Rough figures, taken from calculations and perturbed at random.

Using approximate DFT-HSE06, we find that the binding energy for neutral defects (positive if bound) for a pair made of the nitrogen vacancy and phosphorus at the nitrogen position (V_N–P_N) in α-GaN is about 0.6 eV.
For a pair made of nitrogen at the oxygen position and calcium at the lanthanum position (N_O–Ca_La) in rhombohedral LaAlO3 (remark: the host may rearrange around Ca_La–N_O(0)), the binding energy for neutral defects (positive if bound) expected from approximate DFT-HSE06 is about 1.21 eV.
For a system consisting of O on S's site next to interstitial H in 2H-WS2 (P63/mmc), the approximate DFT-HSE06 binding energy for neutral defects (positive if bound) is -0.09 eV.
Based on approximate DFT-HSE06, the binding energy for neutral defects (positive if bound) for a pair made of an interstitial hydrogen atom and magnesium at the zirconium position (H_i–Mg_Zr) in monoclinic ZrO2 (P2_1/c, No. 14) is estimated at 3.76 eV.
This section concerns Mg on Zn's site next to Mg on Zn's site in wurtzite ZnO (P63mc), whose binding energy for neutral defects (positive if bound) in approximate DFT-HSE06 is -0.1 eV.
Checked the approximate DFT-HSE06 binding energy for neutral defects (positive if bound) for a pair made of gallium at the silicon position and arsenic at the silicon position (Ga_Si–As_Si) in α-quartz SiO2 (P3_221, No. 154) and got about 4.6 eV.
Using approximate DFT-HSE06, we find that the binding energy for neutral defects (positive if bound) for a pair made of sulfur at the oxygen position and barium at the hafnium position (S_O–Ba_Hf) in monoclinic HfO2 (P2_1/c, No. 14) (remark: the host may rearrange around Ba_Hf(0)) is about 3.42 eV.
Note that the approximate DFT-HSE06 binding energy for neutral defects (positive if bound) for a pair made of oxygen at the arsenic position and boron at the gallium position (O_As–B_Ga) in ZB GaAs is about 0.17 eV.
Property: binding energy for neutral defects (positive if bound); system: a pair made of carbon at a substitutional site and bismuth at a substitutional site (C_Si–Bi_Si) in diamond cubic Si (Fd-3m, No. 227); approximate DFT-HSE06 value: about 0.21 eV.
Approximate DFT-HSE06 predicts the binding energy for neutral defects (positive if bound) for B on Si's site next to N on C's site in 4H-SiC (P63mc) to be about 3.81 eV.
The approximate DFT-HSE06 functional places the binding energy for neutral defects (positive if bound) for a pair made of silicon at the indium position and gallium at the indium position (Si_In–Ga_In) in bixbyite In2O3 at 0.30 eV.
For Sn on C's site next to a vacancy of C in C (Fd-3m), the binding energy for neutral defects (positive if bound) at the approximate DFT-HSE06 level of theory is 9.39 eV.
Approximate DFT-HSE06 predicts the binding energy for neutral defects (positive if bound) for a pair made of an interstitial hydrogen atom and an interstitial hydrogen atom (H_i–H_i) in monoclinic ZrO2 to be 2.37 eV.
